compound	space group	case	theory	remark	result
orthorhombic SrScZn₂	Cmcm	-	ML-r²SCAN	-	formation energy with SOC -0.21 eV/atom
monoclinic CsPd₂Bi₂	C2/m	-	ML-r2SCAN+rVV10	-	maximum plasma frequency 4.24 eV
rhombohedral Fe₂Au₂Al	R3̄m	-	ML-r²SCAN	-	ε_2 at 633 nm 16.8
triclinic CaSi₇P₁₀	P1	Si_P defect, in the growth that favours it most	ML-r2SCAN with HSE06 band edges	further charges may be stable	formation energy at the VBM for charge state -1 2.12 eV
monoclinic CaPtAuSb₂	P2₁/m	-	ML-r²SCAN	-	plasma frequency along the direction where it is lowest 2.84 eV
orthorhombic Ni₃Ge₅	Pmn2₁	-	ML-r²SCAN	-	magnetic moment 0.000 μB/atom
orthorhombic K₇TaAs₄	Pmn2₁	-	ML-r2SCAN+SOC	-	magnitude of the valence-band spin splitting 5.91 meV
orthorhombic Sr₄In₁₃Ag₆Ir₂	Imm2	-	ML-r²SCAN	-	lowest-energy plasmon 11.2 eV
Sr2BiVO6	Cmc21	-	ML-r2SCAN+U	-	E_ZPE 59.4 meV/atom
orthorhombic NiAuIn₂	Imm2	-	ML-r²SCAN	-	bandwidth of hyperbolic dispersion 0.000 eV
GaAs₁₋ₓPₓ (x = 0.375)/ZnS₁₋ₓTeₓ (x = 0.375) heterojunction grown on GaAs(001)	-	-	ML-HSE06+SOC	-	predicted E_g(ZnS₀.₆₂₅Te₀.₃₇₅) 2.03 eV
SrSn5O6	C2/m	-	ML-r²SCAN	-	Ranganathan–Ostoja-Starzewski anisotropy index 3.7
monoclinic Ti₄GePt	Pm	-	ML-r²SCAN	-	magnetic moment 0.001 μB/atom
hexagonal YCo₂Cu₃	P6/mmm	-	ML-r²SCAN	-	daylight transmission at 10 nm thickness 25.3 %
orthorhombic Rb₃CoO₂	Pnma	-	ML-r²SCAN	-	T_D derived from the average phonon frequency 336 K
Na2O	Fm-3m	interstitial O, in the growth that favours it most	ML-r2SCAN with HSE06 band edges	further charges may be stable	formation energy at the VBM for charge state 0 1.19 eV